Calculated results with some random noise added

Q: What does approximate HSE06 give for Ba on Hf's site next to a vacancy of O in monoclinic HfO2 (P21/c)?
A: The (3-/2-) triple acceptor level above the valence band is 5.69 eV.

Task: estimate the approximate HSE06 result for an Al–As defect pair (Al_C–As_C) in cubic diamond (carbon).
Answer: (+/2+) double donor level above the valence band 0.49 eV

Q: What does approximate HSE06 give for a Mg–F defect pair (Mg_Ga–F_i) in gallium nitride (remark: Mg_Ga–F_i can rearrange into a lower defect)?
A: The (2-/-) double acceptor level above the valence band is 1.19 eV.

Task: estimate the approximate HSE06 result for a Li atom occupying an Al lattice site (Li_Al) in aluminum nitride.
Answer: (0/+) donor level above the valence band 1 eV

Task: estimate the approximate HSE06 result for a C–Zn defect pair (C_Si–Zn_Si) in silicon.
Answer: (-/0) acceptor level above the valence band 0.2 eV

Q: What does approximate HSE06 give for a Ga–Ti defect pair (Ga_Zr–Ti_Zr) in monoclinic zirconium dioxide (remark: the host may rearrange around Ga_Zr–Ti_Zr(+1))?
A: The (0/+) donor level above the valence band is 0.68 eV.

Q: What does approximate HSE06 give for Mg on Hf's site next to Sr on Hf's site in HfZrO4 (Pc) (an ordered alloy) (remark: the host may rearrange around Mg_Hf–Sr_Hf(+1))?
A: The (0/+) donor level above the valence band is 0.86 eV.

Q: What does approximate HSE06 give for a N–S defect pair (N_C–S_C) in 4H-silicon carbide (P63mc, no. 186)?
A: The (+/2+) double donor level above the valence band is 1.76 eV.

Q: What does approximate HSE06 give for a Ga–W defect pair (Ga_Zn–W_In) in monoclinic IGZO (P2/m, no. 10) (an ordered alloy)?
A: The (2+/3+) triple donor level above the valence band is 2.86 eV.

Task: estimate the approximate HSE06 result for an O atom occupying a N lattice site (O_N) in h-boron nitride.
Answer: (0/+) donor level above the valence band 4.62 eV

Task: estimate the approximate HSE06 result for Al on Si's site next to a vacancy of O in HfSiO4 (I41/amd).
Answer: (3-/2-) triple acceptor level above the valence band 7.07 eV

Task: estimate the approximate HSE06 result for a C–P defect pair (C_Si–P_Si) in zinc-blende Si0.5Ge0.5 (an ordered alloy) (remark: C_Si–P_Si(+1) can rearrange into a lower defect; C_Si–P_Si(0) can rearrange into a lower defect; at or just beyond a band edge in HSE06).
Answer: (0/+) donor level above the valence band 0.55 eV

Task: estimate the approximate HSE06 result for F on O's site next to interstitial H in alpha-Al2O3 (R-3c).
Answer: (0/2+) transition level above the valence band 4.59 eV

Q: What does approximate HSE06 give for a N–Ti defect pair (N_O–Ti_Ga) in β-gallium(III) oxide (remark: N_O–Ti_Ga(+5) may not be converged; N_O–Ti_Ga(+4) may not be converged; the host may rearrange around N_O–Ti_Ga(+5))?
A: The (4+/5+) transition level above the valence band is -0.05 eV.

Q: What does approximate HSE06 give for a N–Se defect pair (N_S–Se_S) in 2H-molybdenum disulphide (P63/mmc, no. 194) (remark: N_S–Se_S(-1) has its parts in two layers)?
A: The (-/0) acceptor level above the valence band is 0.39 eV.